Estimated by a model fitted to DFT

monoclinic HfO2, vanadium interstitial complexed with a Hf monovacancy | estimated HSE06 hybrid DFT | E_bind (V_Hf[4−] + vanadium_i[2+] -> (V_Hf-vanadium_i)[2−], isolated defects minus complex): 4.34 eV
monoclinic ZrO2, vacant oxygen site next to a V_O vacancy | ML-estimated HSE06 | binding energy (positive if they attract) (v_O(+2) + v_O(+2) → v_O–v_O(+4)): -0.45 eV
diamond cubic Si [Fd-3m], interstitial N beside interstitial Cu | ML-predicted HSE06 | pair binding energy at total charge +1: 0.76 eV
4H-SiC, nearest-neighbor pair of fluorine in place of one carbon atom and chlorine in place of one carbon atom | estimated HSE06 | complex binding energy for total charge +3: 0.51 eV
alpha-quartz SiO2 [P3221], 1NN complex of interstitial K with P substituting for Si | estimated HSE06 (remark: shallow levels aren't counted) | transition level above valence band (+2/0): 4.36 eV
α-Al2O3, Lu on the Al site paired with a Al vacancy carrying total charge -3 | ML-estimated r2SCAN | activation energy for migration: 2.68 eV
wurtzite GaN, empty N lattice site and In occupying one Ga site on neighbouring sites | ML-estimated HSE06 | stabilization energy of the pair in In_Ga(0) + v_N(+1) → In_Ga–v_N(+1): 0.57 eV
zinc-blende GaAs, Ga_As-I_As complex | estimated HSE06 | binding energy (positive if they attract) (Ga_As(-1) + I_As(+2) → Ga_As–I_As(+1)): 0.63 eV
HfZrO4, +3 state of Sc in interstitial configuration, ordered ferroelectric | ML-predicted HSE06 | migration barrier: 2.49 eV
SnO [P4/nmm], interstitial Fe atoms in the +2 charge state, tetragonal | ML-r2SCAN | migration barrier: 0.71 eV
β-Ga2O3, O substituting for Ga directly beside F at a site normally held by O | ML-predicted HSE06 | E_B (neutral): 2.94 eV
orthorhombic Si2N2O, cobalt interstitial next to a chromium atom at an interstitial site | ML-estimated HSE06 (remark: shallow levels aren't counted) | transition level above valence band (+1/0): 4.6 eV
wurtzite AlN, 1NN complex of a single C atom replacing N with the W_Al substitutional defect | ML-HSE06 (remark: shallow levels aren't counted) | +1/0 level relative to the VBM: 3.3 eV
bulk 2H-MoS2, Sn at a site normally held by Mo and the Cu-on-Mo substitution on neighbouring sites | estimated HSE06 | binding energy (positive if they attract) (Cu_Mo(0) + Sn_Mo(0) → Cu_Mo–Sn_Mo(0)): 0.34 eV